Ga0.5Al0.5As/Ga0.75Al0.25As0.1875P0.8125 heterojunction on InP(001) by ML-HSE06 + SOC (remark: this method failed a lab check) → valence-band edge of the first layer above that of the second layer 0.02 eV
Si0.8125Ge0.1875/Si0.96875Ge0.03125 on Ge(110) by ML-HSE06 + SOC (remark: this method failed a lab check) → valence-band edge of the first layer above that of the second layer 0.07 eV